crystal, symmetry, system, functional, remark, result
orthorhombic Br₉La₄O₁₂Sb₂Ta₃, No. 19, -, ML-hybrid DFT (HSE06), -, predicted VBM–CBM gap 3.64 eV
TiN(001) on Pt2Si(100) (ThH2 structure), -, -, ML-r2SCAN+rVV10, this method failed a lab check, interfacial work of separation 2.00 J/m²
orthorhombic PdPtSe₂, No. 47, -, ML-DFT (r2SCAN), without LO-TO splitting, ω_max(Γ) 286 1/cm
Rh(111) on PbO(001) (litharge structure), -, -, ML-r2SCAN+rVV10, this method failed a lab check, interfacial work of separation 1.21 J/m²
monolayer GaTe on Fe(110), -, -, ML-r2SCAN+rVV10 with HSE06 band edges, this method failed a lab check, n-type Schottky barrier 0.63 eV
AlAs/Zn0.0625Cd0.5625Mg0.375S0.375Te0.625 on GaSb(001), -, -, ML-HSE06 + spin-orbit coupling, this method failed a lab check, CBO (Zn₀.₀₆₂₅Cd₀.₅₆₂₅Mg₀.₃₇₅S₀.₃₇₅Te₀.₆₂₅ − AlAs) 0.00 eV
BiNiTe, Pmn21, -, ML-DFT (r2SCAN), -, predicted VBM–CBM gap 0.00 eV
cubic dihydrogen monoxide(3 3 1) slab, No. 225, from the bulk band edges, ML-DFT (r2SCAN), -, ionization potential (IP) 6.97 eV
triclinic Co(ONi)₂·Ni₂O, No. 1, -, ML-DFT (r2SCAN), without LO-TO splitting, ω_max(Γ) 538 1/cm
monoclinic rubidium tantalate, No. 12, "N dopant on an O site, growth conditions giving the lowest defect formation energy", ML-r2SCAN with HSE06 band edges, further charges may be stable, E_form (EF at midgap) 1.67 eV
orthorhombic barium titanium trisulfide, No. 62, -, ML-r2SCAN+rVV10, without LO-TO splitting, ω_max(Γ) 421 1/cm
a-SiO₂ covered by YCo, -, -, ML-DFT (r2SCAN), a learned potential made the glass, unrelaxed Wad 2.18 J/m²
monoclinic Fr₃IK₂O₆, No. 12, -, ML-DFT (r2SCAN), -, mh* 7.2 m_0
amorphous Al43B39Co18 oxide, -, -, ML-r2SCAN with HSE06's shift, a learned potential made the glass; this method failed a lab check, predicted optical band gap (Tauc) 4.52 eV
HfPd₃–GaN(101̄0) interface, -, -, ML-DFT (r2SCAN), -, interface energy 1.50 J/m²
AgCoS2, P21/m, -, ML-hybrid DFT (HSE06), -, predicted VBM–CBM gap 1.48 eV
TiPd3In2, Cmmm, -, ML-DFT (r2SCAN), -, B0 142 GPa
In2GaAlAs4, I-4, (110) surface, ML-DFT (r2SCAN), -, surface formation energy 0.69 J/m²
InGaAs₂(112) (P4̄m2) [zincblende (110)] contacted by V₂AlC(0001) (P6₃/mmc), -, -, ML-r2SCAN+rVV10 with HSE06 band edges, this method failed a lab check, n-type Schottky barrier -0.17 eV
Sb3AsSe6, R3, carriers: both, ML-HSE06 with spin-orbit coupling where it matters, -, effective mass of electrons 0.37 m_0
tetragonal Ca₄Ru(1 0 1) slab, No. 141, -, ML-DFT (r2SCAN), -, Ead of O using r²SCAN -2.63 eV
monoclinic Ac₂O₆ScSn, No. 14, -, ML-hybrid DFT (HSE06), -, predicted VBM–CBM gap 2.10 eV
"Ni-Pb-Zr metallic glass (19 at.% Pb and 6 at.% Zr, balance Ni)", -, -, ML-DFT (r2SCAN), a learned potential made the glass, ρ 9.96 g/cm^3
"a-Se-Zn (41 at.% Zn, balance Se)", -, -, ML-r2SCAN with HSE06's shift, a learned potential made the glass; this method failed a lab check, predicted optical band gap (Tauc) 1.93 eV